Machine-learning estimates for real and hypothetical materials.

## Ca5NbSb2ClO12 [P21/m, no. 11]
ML-r²SCAN results
formation energy from the elements: -2.73 eV atom⁻¹